Rough figures, taken from calculations and perturbed at random

approximate HSE06 run on monoclinic HfO2 (P21/c), complex of one Ta atom in place of a host Hf atom and the Ca_Hf substitutional defect at nearest-neighbour separation finished: complex binding energy, Ca_Hf(-2) + Ta_Hf(0) → Ca_Hf–Ta_Hf(-2) = 0.28 eV
approximate HSE06 run on 4H-SiC, F_C-Ti_Si complex finished: energy gain upon F_C(0) + Ti_Si(0) → F_C–Ti_Si(0) = 1.94 eV